Surrogate-model predictions (not simulated directly):

Task: estimate the ML-DFT-r2SCAN result for MgFe3Al2 (P-3m1, #164).
Answer: small-sphere absorption in water over the 700–1350 nm range 5.93 μm²/μm³

Q: What does ML-DFT-r2SCAN give for Ba2Sr6RhAu (Fm-3m, #225)?
A: The small-sphere absorption in water over the 700–1350 nm range is 9.5 μm²/μm³.

Q: What does ML-DFT-r2SCAN give for In9Ge2Bi (P4/mmm)?
A: The small-sphere absorption in water over the 700–1350 nm range is 1.47 μm²/μm³.

Q: What does ML-DFT-r2SCAN give for GaTaO2 (Cmmm)?
A: The small-sphere absorption in water over the 700–1350 nm range is 4.21 μm²/μm³.

Q: What does ML-DFT-r2SCAN give for Y9In12Fe4Co8 (Amm2)?
A: The small-sphere absorption in water over the 700–1350 nm range is 5.02 μm²/μm³.

Task: estimate the ML-DFT-r2SCAN result for Nb2O3F3 (R-3m, #166).
Answer: small-sphere absorption in water over the 700–1350 nm range 22.0 μm²/μm³

Task: estimate the ML-DFT-r2SCAN result for Lu2Zn12SnPd5Ru8 (I-42m, #121).
Answer: small-sphere absorption in water over the 700–1350 nm range 5.24 μm²/μm³

Q: What does ML-DFT-r2SCAN give for VMnZr4 (R3m, #160)?
A: The small-sphere absorption in water over the 700–1350 nm range is 4.25 μm²/μm³.

Q: What does ML-DFT-r2SCAN give for Zn6InGa (P4/mmm)?
A: The small-sphere absorption in water over the 700–1350 nm range is 0.687 μm²/μm³.

Task: estimate the ML-DFT-r2SCAN result for Ca3Y3Rh4 (Amm2, #38).
Answer: small-sphere absorption in water over the 700–1350 nm range 5.56 μm²/μm³

Task: estimate the ML-DFT-r2SCAN result for Sr2Ag2Sn (C2/m, #12).
Answer: small-sphere absorption in water over the 700–1350 nm range 6.09 μm²/μm³

Task: estimate the ML-DFT-r2SCAN result for Ga6AuZn2 (P-62m, #189).
Answer: small-sphere absorption in water over the 700–1350 nm range 1.42 μm²/μm³

Task: estimate the ML-DFT-r2SCAN result for V12Rh3Si (Pmmm, #47).
Answer: small-sphere absorption in water over the 700–1350 nm range 2.44 μm²/μm³

Task: estimate the ML-DFT-r2SCAN result for La4Ir2Au5 (P2/m).
Answer: small-sphere absorption in water over the 700–1350 nm range 6.18 μm²/μm³

Q: What does ML-DFT-r2SCAN give for ZrNi5 (P6/mmm, #191)?
A: The small-sphere absorption in water over the 700–1350 nm range is 3.61 μm²/μm³.

Task: estimate the ML-DFT-r2SCAN result for Sc2MoTiO (P4/mmm, #123).
Answer: small-sphere absorption in water over the 700–1350 nm range 4.88 μm²/μm³

Task: estimate the ML-DFT-r2SCAN result for Pd6AgGe (P4/mmm).
Answer: small-sphere absorption in water over the 700–1350 nm range 4.40 μm²/μm³

Q: What does ML-DFT-r2SCAN give for Ti3C2H (Immm, #71)?
A: The small-sphere absorption in water over the 700–1350 nm range is 8.22 μm²/μm³.

Task: estimate the ML-DFT-r2SCAN result for Mn2Ga8Fe14Co7Ni (R-3m).
Answer: small-sphere absorption in water over the 700–1350 nm range 6.19 μm²/μm³

Q: What does ML-DFT-r2SCAN give for CrAgAl2 (P4/nmm, #129)?
A: The small-sphere absorption in water over the 700–1350 nm range is 4.59 μm²/μm³.

Q: What does ML-DFT-r2SCAN give for Zr3AgSi3 (C2/m, #12)?
A: The small-sphere absorption in water over the 700–1350 nm range is 5.29 μm²/μm³.

Task: estimate the ML-DFT-r2SCAN result for CaGa3BRu4 (R32, #155).
Answer: small-sphere absorption in water over the 700–1350 nm range 5.73 μm²/μm³

Q: What does ML-DFT-r2SCAN give for Zr2PtAl2 (C2/c, #15)?
A: The small-sphere absorption in water over the 700–1350 nm range is 5.51 μm²/μm³.

Q: What does ML-DFT-r2SCAN give for Sc13Ga9Ni3Sn2Ru (P4/mmm, #123)?
A: The small-sphere absorption in water over the 700–1350 nm range is 4.54 μm²/μm³.

Q: What does ML-DFT-r2SCAN give for Ti4Sn2HgN (P-3m1)?
A: The small-sphere absorption in water over the 700–1350 nm range is 5.44 μm²/μm³.

Task: estimate the ML-DFT-r2SCAN result for Al2NbGa (P4/mmm).
Answer: small-sphere absorption in water over the 700–1350 nm range 4.52 μm²/μm³

Q: What does ML-DFT-r2SCAN give for VSi2TcPb2 (Immm)?
A: The small-sphere absorption in water over the 700–1350 nm range is 4.01 μm²/μm³.

Task: estimate the ML-DFT-r2SCAN result for DyScH5 (P4mm, #99).
Answer: small-sphere absorption in water over the 700–1350 nm range 17.9 μm²/μm³

Task: estimate the ML-DFT-r2SCAN result for Sr2Ir3AlSb4 (P-4m2).
Answer: small-sphere absorption in water over the 700–1350 nm range 8.8 μm²/μm³

Q: What does ML-DFT-r2SCAN give for Hf3CaPN (P-3m1, #164)?
A: The small-sphere absorption in water over the 700–1350 nm range is 6.33 μm²/μm³.

Q: What does ML-DFT-r2SCAN give for Zr2SnAl2 (C2/c, #15)?
A: The small-sphere absorption in water over the 700–1350 nm range is 4.95 μm²/μm³.

Q: What does ML-DFT-r2SCAN give for Sc4Cu3Al (P4/mmm, #123)?
A: The small-sphere absorption in water over the 700–1350 nm range is 9.0 μm²/μm³.